Surrogate-model predictions

Crystal	Functional	Remark	Work of separation [J/m²]
CsICl2 (10-11) grown on GaSe (0001) [P63/mmc]	ML-r2SCAN+rVV10	-	0.2
Li2Te (110) grown on Cu2CdSnTe4 (101)	ML-r2SCAN+rVV10	-	0.6
MnIr (112) grown on CuGaS2 (110)	ML-r2SCAN+rVV10	this method failed a lab check: work of separation	2.2
Fm-3m Pd(111) on P-3m1 HfSe2(0001)	ML-r2SCAN+rVV10	this method failed a lab check: work of separation	1.2
Fm-3m PaN(100) on Immm K2PtS2(001)	ML-r2SCAN+rVV10	this method failed a lab check: work of separation	0.8
TaSi2 (0001) grown on YCo5 (11-21)	ML-r2SCAN+rVV10	-	4.4
Ag (100) grown on RbCl (100)	ML-r2SCAN+rVV10	this method failed a lab check: work of separation	0.4
NbAs (101) grown on hexagonal MoTe2 (0001)	ML-r2SCAN+rVV10	this method failed a lab check: work of separation	0.5